Estimated by a model fitted to DFT

When the corundum-type Ga2O3(0001)–Fe(110) interface is calculated with estimated r²SCAN+rVV10 (remark: this method failed a lab check: a work of adhesion's change between two substrates), the interfacial work of separation is 1.9 J/m².

When Bi2Se3O10(100) [C2/c] grown on NaLuS2(10-14) [R-3m] is calculated with estimated r²SCAN+rVV10, the interfacial work of separation is 0.7 J/m².